Estimates, from a fitted model

For each compound: ML-estimated band gap [eV]; ML-estimated high-frequency relative permittivity; ML-estimated formation enthalpy [eV per atom]; ML-estimated thermal conductivity k [W/(m K)]
Sb<sub>2</sub>S<sub>0.1</sub>Se<sub>2.9</sub>: 1.16, 15.4, -0.26, 0.8
Na<sub>1.2</sub>Cs<sub>0.8</sub>HgSn<sub>2</sub>S<sub>6</sub>: 2.57, 4.90, -0.75, 0.61
Ca(RbO)<sub>2</sub>: 3.94, 3.03, -2.01, 1.9
TiSiO<sub>4</sub>: 4.21, 3.96, -3.20, 6.1
S<sub>3</sub>ScTb: 2.01, 7.1, -2.28, 1.5
Ge<sub>3</sub>P<sub>2</sub>: 0.94, 17.3, -0.10, 6.5
Dy<sub>2</sub>HgS<sub>4</sub>: 1.94, 6.0, -1.73, 1.7
In0.23Ga1.77O3: 4.58, 3.59, -2.21, 8